These calculated values have been blurred a little, so none is exact

Cl substituting for C adjacent to the C vacancy in 4H-silicon carbide [P63mc, hexagonal] was studied in approximate hybrid DFT (HSE06) (remark: Cl_C–v_C(+5) may not be converged), where its Eb for Cl_C^3+ + V_C^2+ ⇌ (Cl_C-V_C)^5+ (isolated defects minus complex) equals -2.02 eV. Sc substituting for Hf adjacent to H at an interstitial site in monoclinic hafnium oxide [P21/c, monoclinic] was studied in approximate hybrid DFT (HSE06), where its Eb for neutral defects (isolated defects minus complex) equals 5.44 eV.